These calculated values have been blurred a little, so none is exact

Crystal	Space group	Case	Theory	Remark	Result
wurtzite BeO	-	migration of the Ru interstitial, 1+ charge state, unpaired electrons: 1	approximate DFT-r2SCAN	-	migration barrier in the (0 0 1) plane 0.78 eV
bixbyite Y2O3	-	migration of the B_Y–V_Y pair, 3- charge state	approximate DFT-r2SCAN	-	barrier to long-range migration in three dimensions 2.2 eV
baddeleyite-type HfO2	-	La–S defect pair (La_Hf–S_O)	approximate DFT-HSE06	the host may rearrange around La_Hf–S_O(+7); La_Hf–S_O(+7) may not be converged; La_Hf–S_O(+5) may not be converged; the host may rearrange around La_Hf–S_O(+5); a level of La_Hf–S_O may be missing	charge-state transition level (7+/5+) referenced to the VBM 0.3 eV
tetragonal rutile SnO2	-	In–In defect pair (In_Sn–In_Sn)	approximate DFT-HSE06	-	charge-state transition level (0/-) referenced to the VBM 0.16 eV
α-Al2O3	-	Hf–H defect pair (Hf_Al–H_i)	approximate DFT-HSE06	-	charge-state transition level (-/2-) under the CBM -0.02 eV
4H-SiC	P63mc	B on C's site next to F on C's site	approximate DFT-HSE06	-	association energy for B_C (q = -1) + F_C (q = +3) -> (B_C–F_C) (q = +2) (positive if bound) 1.46 eV
A-type La2O3	-	Ge–N defect pair (Ge_La–N_O)	approximate DFT-HSE06	-	association energy for neutral defects (positive if bound) 2.84 eV
alpha-GaN	-	In–N defect pair (In_Ga–N_i)	approximate DFT-HSE06	-	association energy for neutral defects (positive if bound) -0.36 eV